| crystal | space group | system | functional | remark | result |
|---|---|---|---|---|---|
| Sr2Au6Sn | Fm-3m | - | ML-r2SCAN | without LO-TO splitting | highest zone-center phonon frequency 168 cm⁻¹ |
| Ca2WMoO6 | P21/c | interstitial H | ML-r²SCAN+rVV10 with HSE06 band edges | further charges may be stable | transition level above valence band (0/-1) 1.66 eV |
| YZr15O12N13 | R3 | neutral missing N atom, N-rich | ML-r2SCAN | - | formation energy 2.76 eV |
| K6Ta4SbAs3S25 | P-3 | - | ML-r2SCAN | - | predicted band gap 1.80 eV |
| a-Al2O3/TcNi interface | - | - | ML-r2SCAN | a learned potential made the glass | unrelaxed work of separation 1.71 J/m² |
| amorphous TaSbS (atomic ratio Ta:Sb:S = 46:18:36) | - | - | ML-r²SCAN+rVV10 | a learned potential made the glass | density 9.82 g/cm³ |
| CrIrSi2 (120) | Pna21 | - | ML-r2SCAN | - | surface energy 1.82 J/m² |
| SrHfV2O8 | I-4m2 | - | ML-r2SCAN | - | static dielectric constant 15.2 |
| amorphous GaGeTeSe (atomic ratio Ga:Ge:Te:Se = 12:20:35:33) | - | - | ML-r²SCAN+rVV10 | a learned potential made the glass | formation energy -0.18 eV/atom |
| interface between a-Nd0.7Ti0.3O1.3 and Ge | - | - | ML-r²SCAN with hybrid band edges | a learned potential made the glass; this method failed a lab check; 4f levels left out | electron barrier 2.46 eV |
| Tl2YNpO8 | Cmmm | - | ML-r2SCAN | - | formation energy -2.13 eV per atom |
| Ni(111) on W2C(101) (ζ-Fe2N structure) | - | - | ML-r²SCAN+rVV10 | this method failed a lab check | work of separation 4.27 J/m² |